Within ML-r2SCAN, YGeBiIrRh2 in P-3m1 is found to have a maximum phonon frequency of 244 cm^-1.

ZnMgBr3Cl in P2/m was studied in ML-r2SCAN, where its maximum phonon frequency equals 328 cm^-1.

K2Te in Pnma was studied in ML-r2SCAN+rVV10, where its maximum phonon frequency equals 151 cm^-1.

Al4MoO9 in P321 was studied in ML-r2SCAN, where its maximum phonon frequency equals 947 cm^-1.

LiNaB2P2H10 in P-1 was studied in ML-r2SCAN, where its maximum phonon frequency equals 2832 cm^-1.

MnPO4F in C2/c was studied in ML-r2SCAN+U, where its maximum phonon frequency equals 1155 cm^-1.

Within ML-r2SCAN+U, Rb2CoSiO4 in Cmc21 is found to have a maximum phonon frequency of 1003 cm^-1.

Within ML-r2SCAN, AlScSiO5 in Pmma is found to have a maximum phonon frequency of 1104 cm^-1.

Mo4BiLi7Rb6O17 in P6_3mc was studied in ML-r2SCAN, where its maximum phonon frequency equals 897 cm^-1.

BiHgSe4 in C2/m was studied in ML-r2SCAN+rVV10, where its maximum phonon frequency equals 225 cm^-1.

CdLu2Te4 in Fd-3m was studied in ML-r2SCAN, where its maximum phonon frequency equals 173 cm^-1.

Within ML-r2SCAN, MnGe3 in Pm-3m is found to have a maximum phonon frequency of 232 cm^-1.

Within ML-r2SCAN, NbCaH6 in P-1 is found to have a maximum phonon frequency of 1879 cm^-1.

MnGaV2O8 in P21 was studied in ML-r2SCAN+U, where its maximum phonon frequency equals 970 cm^-1.

Within ML-r2SCAN+rVV10, ZnMgSSe in I2_12_12_1 is found to have a maximum phonon frequency of 378 cm^-1.

Within ML-r2SCAN, Cu3Ba2F10 in C2/m is found to have a maximum phonon frequency of 542 cm^-1.